Formula, Symmetry, System, Method, Remark, Result
orthorhombic HfNi₃(010) surface, "Pmmn, No. 59", -, ML-r2SCAN+rVV10, -, vacuum work function 4.49 eV
trigonal Tl₂BaTe₂, "P3̄m1, No. 164", -, "ML-HSE06 with spin-orbit coupling where it matters, over all directions", -, CBM effective mass 0.41 m_0
cubic YTeCuZn, "F4̄3m, No. 216", -, ML-r2SCAN, -, plasma energy ħω_p 3.77 eV
non-crystalline (ZrO₂)₀.₅₉₂(La₂O₃)₀.₂₂₅(Nb₂O₅)₀.₁₅₅(Bi₂O₃)₀.₀₂₈, -, -, ML-r2SCAN, a learned potential made the glass, static dielectric constant ε0 24.2
triclinic Sr₃PbGa₈S₁₆, "P1̄, No. 2", -, ML-HSEsol, -, static dielectric constant 14.7
tetragonal Mn₃Cu₃NiF₂₁, "P4mm, No. 99", -, ML-r2SCAN+U, -, valence-band hole effective mass 3.14 m_0
monoclinic TaS₄(111̄) surface, "C2/c, No. 15", from the bulk band edges, ML-r2SCAN+rVV10, -, valence band maximum below the vacuum level 4.69 eV
TlAg7Ga8O16, C2/m, (100) surface, ML-r2SCAN, -, specific surface energy 0.63 J/m²